Machine-learning estimates, not calculations

estimated r2SCAN+rVV10 gives an I4/mmm ZrAl3(101)/Pnma ThSe2(001) stack (remark: this method failed a lab check: work of separation) an interface separation energy of 1.44 J/m².
estimated r2SCAN+rVV10 gives the CuPd(110)–KBr(110) interface (remark: this method failed a lab check: a work of adhesion's change between two substrates) a work of interfacial separation per unit area of 0.64 J/m².
estimated r2SCAN+rVV10 gives CoAl(110) on Ta2B(101) (CuAl2 structure) (remark: this method has passed no lab check, and failed one on pairs that react) a work of interfacial separation per unit area of 4.26 J/m².
estimated r2SCAN+rVV10 predicts that a Fm-3m Au(100)/I-42m Cu2CdSnS4(001) stack (remark: this method failed a lab check: work of separation) has an interface separation energy of 0.92 J/m².
estimated r2SCAN+rVV10 predicts that a Pm-3m PbTiO3(100)/I4/mmm Rb2HgO2(001) stack has an interface separation energy of 1.73 J/m².
estimated r2SCAN+rVV10 gives a P-3m1 Mg3Sb2(10-11)/Fm-3m Li2Te(111) stack an interface separation energy of 0.6 J/m².
estimated r2SCAN+rVV10 gives a Pm-3n Cr3Si(100)/Imm2 Cu2SnTe3(010) stack an interface separation energy of 1.96 J/m².
estimated r2SCAN+rVV10 predicts that a Fm-3m Al(111)/Pa-3 CoS2(100) stack has an interface separation energy of 1.58 J/m².
estimated r2SCAN+rVV10 predicts that a Pnnm Bi2O2S(021)/I-42d AgGaTe2(110) stack has an interface separation energy of 0.3 J/m².
estimated r2SCAN+rVV10 gives the Ta(110)–Y2SiO5(001) interface (remark: this method failed a lab check: a work of adhesion's change between two substrates) a work of interfacial separation per unit area of 1.35 J/m².
estimated r2SCAN+rVV10 predicts that an Imm2 Cu2SnTe3(010)/Pnma Cr3C2(101) stack has an interface separation energy of 1.94 J/m².
estimated r2SCAN+rVV10 predicts that the Ce(001)–ZrC(001) interface (remark: this method has passed no lab check, and failed one on pairs that react) has a work of interfacial separation per unit area of 2.31 J/m².
estimated r2SCAN+rVV10 gives a P6422 TaSi2(10-11)/P63mc MgTe(10-10) stack (remark: this method failed a lab check: work of separation) an interface separation energy of 0.99 J/m².
estimated r2SCAN+rVV10 predicts that a P63/mmc ZrNi3(0001)/P63/mmc BN(0001) stack (remark: this method failed a lab check: work of separation) has an interface separation energy of 0.55 J/m².
estimated r2SCAN+rVV10 gives an I4/mcm Hf2Ge(101)/C2/m Nb2Se(001) stack an interface separation energy of 1.77 J/m².
estimated r2SCAN+rVV10 predicts that a Pm-3m MgPd(100)/I-42m V3S(110) stack has an interface separation energy of 3.28 J/m².